Cs2PtO2 [I4/mmm, no. 139] by ML-r²SCAN+rVV10 -> CBM effective mass 16.8 m₀
KSrAs [P4/nmm, no. 129] by ML-DFT-r2SCAN -> isotopically pure average lattice thermal conductivity at 300 K (r2SCAN, BTE) 1.26 W/mK